Estimates for ideal, clean interfaces

1. ZrSiS(001)/AgCuS(010): surrogate r2SCAN+rVV10 (remark: this method failed a lab check: work of separation) W_sep 0.6 J/m²
2. R-3m Ti5Al2C3(0001) on Fm-3m Li2S(110): surrogate r2SCAN+rVV10 (remark: this method failed a lab check: work of separation) W_sep 1.54 J/m²
3. BaAg5(11-21)/HfSiS(001): surrogate r2SCAN+rVV10 W_sep 0.77 J/m²
4. Fm-3m Rh(100) on P4/nmm BiOI(001): surrogate r2SCAN+rVV10 (remark: this method failed a lab check: work of separation) W_sep 0.96 J/m²